# Properties predicted by machine learning for known or invented materials

ML-r2SCAN meta-GGA run on amorphous Si0.77B0.17Ge0.06O1.92 (remark: a learned potential made the glass) finished: static relative permittivity εr = 3.77
ML-r2SCAN meta-GGA run on amorphous Si56S37Al7 oxide (remark: a learned potential made the glass) finished: static relative permittivity εr = 4.29
ML-r2SCAN meta-GGA run on amorphous Ti0.4Si0.56P0.04 (remark: a learned potential made the glass) finished: static relative permittivity εr = 18.3
ML-r2SCAN meta-GGA run on amorphous silicon boron oxynitride (B/(Si+B) = 0.07, N/(N+O) = 0.18) (remark: a learned potential made the glass) finished: static relative permittivity εr = 4.39
ML-r2SCAN meta-GGA run on amorphous Zn52Hf22Sn19Sb7 oxide (remark: a learned potential made the glass) finished: static relative permittivity εr = 15.5
ML-r2SCAN meta-GGA run on amorphous Ge0.05Te0.95 (remark: a learned potential made the glass) finished: static relative permittivity εr = 37.8
ML-r2SCAN meta-GGA run on amorphous B0.51La0.45Si0.04O1.52 (remark: a learned potential made the glass) finished: static relative permittivity εr = 13.8
ML-r2SCAN meta-GGA run on amorphous Zn0.79Ga0.17In0.04Ox (remark: a learned potential made the glass) finished: static relative permittivity εr = 12.3
ML-r2SCAN meta-GGA run on amorphous Ti0.77Zr0.15La0.08O1.96 (remark: a learned potential made the glass) finished: static relative permittivity εr = 30.1
ML-r2SCAN meta-GGA run on amorphous Hf0.38B0.36Si0.26O1.82 (remark: a learned potential made the glass) finished: static relative permittivity εr = 8.1
ML-r2SCAN meta-GGA run on amorphous aluminum hafnium lanthanum oxynitride (Hf/(Al+Hf+La) = 0.31, La/(Al+Hf+La) = 0.27, N/(N+O) = 0.2) (remark: a learned potential made the glass) finished: static relative permittivity εr = 17.5
ML-r2SCAN meta-GGA run on amorphous Ta0.53Hf0.17Se0.3 (remark: a learned potential made the glass) finished: static relative permittivity εr = 18.6
ML-r2SCAN meta-GGA run on amorphous Te0.61La0.39O1.8 (remark: a learned potential made the glass) finished: static relative permittivity εr = 17.7
ML-r2SCAN meta-GGA run on amorphous Ta70Sc25Hf5 oxide (remark: a learned potential made the glass) finished: static relative permittivity εr = 19.0
ML-r2SCAN meta-GGA run on amorphous Lu42Hf39Ti19 oxide (remark: a learned potential made the glass) finished: static relative permittivity εr = 18.6
ML-r2SCAN meta-GGA run on amorphous La95Ti5 oxide (remark: a learned potential made the glass) finished: static relative permittivity εr = 26.5
ML-r2SCAN meta-GGA run on amorphous Zn0.48Mg0.28Ga0.24O1.12 (remark: a learned potential made the glass) finished: static relative permittivity εr = 11.3
ML-r2SCAN meta-GGA run on amorphous Ba0.43In0.13Se0.2S0.24 (remark: a learned potential made the glass) finished: static relative permittivity εr = 17.0
ML-r2SCAN meta-GGA run on amorphous Cu0.23Si0.47H0.3 (mass density 2.492 g cm⁻³) (remark: a learned potential made the glass) finished: static relative permittivity εr = 17.0
ML-r2SCAN meta-GGA run on amorphous Na0.62Lu0.18La0.15Hf0.05O0.91 (remark: a learned potential made the glass) finished: static relative permittivity εr = 13.2
ML-r2SCAN meta-GGA run on amorphous Ge0.15Sb0.33Se0.52 (remark: a learned potential made the glass) finished: static relative permittivity εr = 22.6
ML-r2SCAN meta-GGA run on amorphous Sb24Ga15Se61 (remark: a learned potential made the glass) finished: static relative permittivity εr = 21.9
ML-r2SCAN meta-GGA run on amorphous Ge10Se68S13Ca9 (remark: a learned potential made the glass) finished: static relative permittivity εr = 8.7
ML-r2SCAN meta-GGA run on amorphous Si-C-N (23 at.% C and 21 at.% N, balance Si, mass density 2.484 g cm⁻³) (remark: a learned potential made the glass) finished: static relative permittivity εr = 12.4
ML-r2SCAN meta-GGA run on amorphous Ga0.46Sn0.4Zn0.14O1.63 (remark: a learned potential made the glass) finished: static relative permittivity εr = 13.4
ML-r2SCAN meta-GGA run on amorphous Ge38Al35Ti27 oxide (remark: a learned potential made the glass) finished: static relative permittivity εr = 10.7
ML-r2SCAN meta-GGA run on amorphous Ga0.61Al0.39O1.5 (remark: a learned potential made the glass) finished: static relative permittivity εr = 10.3
ML-r2SCAN meta-GGA run on amorphous hafnium tantalum oxynitride (Ta/(Hf+Ta) = 0.32, N/(N+O) = 0.28) (remark: a learned potential made the glass) finished: static relative permittivity εr = 23.1
ML-r2SCAN meta-GGA run on amorphous Sn0.32Te0.68 (remark: a learned potential made the glass) finished: static relative permittivity εr = 41.8
ML-r2SCAN meta-GGA run on amorphous Ga0.54S0.46 (remark: a learned potential made the glass) finished: static relative permittivity εr = 13.8
ML-r2SCAN meta-GGA run on amorphous As0.33Te0.21Se0.46 (remark: a learned potential made the glass) finished: static relative permittivity εr = 15.1
ML-r2SCAN meta-GGA run on amorphous silicon boron aluminum oxynitride (B/(Si+B+Al) = 0.24, Al/(Si+B+Al) = 0.2, N/(N+O) = 0.29) (remark: a learned potential made the glass) finished: static relative permittivity εr = 5.47